These calculated values have been blurred a little, so none is exact

| Crystal | Symmetry | Case | Functional | Remark | Result |
|---|---|---|---|---|---|
| alpha-Al2O3 | R-3c | Y on Al's site next to Zr on Al's site | approximate HSE | some electrons of Y_Al–Zr_Al(-2) may be the host's own | E(-1/-2) - E_VBM 7.93 eV |
| diamond-cubic germanium | Fd-3m | substitutional sulfur atom (S_Ge) | approximate HSE | - | E(+2/+1) - E_VBM 0.62 eV |
| 4H-SiC | P63mc | B on Si's site next to a vacancy of Si | approximate HSE | B_Si–v_Si can rearrange into a lower defect | E(-2/-3) - E_VBM 2.47 eV |
| baddeleyite-type hafnium(IV) oxide | - | complex of a substitutional fluorine impurity at the oxygen site and a substitutional nitrogen impurity at the oxygen site (F_O–N_O) | approximate HSE | - | E(+3/0) - E_VBM 1.87 eV |
| alpha-gallium mononitride | - | complex of a substitutional indium impurity at the gallium site and a substitutional phosphorus impurity at the nitrogen site (In_Ga–P_N) | approximate HSE | - | E(+1/0) - E_VBM 0.37 eV |
| MgO | Fm-3m | F on O's site next to N on O's site | approximate HSE | F_O–N_O(+4) may not be converged | E(+4/+2) - E_VBM -0.13 eV |
| monoclinic hafnium zirconate | Pc | complex of a substitutional gallium impurity at the hafnium site and a substitutional gallium impurity at the hafnium site (Ga_Hf–Ga_Hf), an ordered alloy | approximate HSE | some electrons of Ga_Hf–Ga_Hf(-4) may be the host's own | E(-2/-4) - E_VBM 5.27 eV |
| monoclinic ZrO2 | P21/c | Cl on O's site next to N on O's site | approximate HSE | the host may rearrange around Cl_O–N_O(+2) | E(+3/+2) - E_VBM 1.52 eV |
| low quartz (silicon(IV) oxide) | - | complex of a substitutional tin impurity at the silicon site and a substitutional tin impurity at the silicon site (Sn_Si–Sn_Si) | approximate HSE | - | acceptor ionization energy (0/-1) 5.44 eV |
| β-trisilicon tetranitride | P6₃/m | complex of a substitutional carbon impurity at the nitrogen site and a substitutional carbon impurity at the silicon site (C_N–C_Si) | approximate HSE | - | acceptor ionization energy (0/-1) 2.13 eV |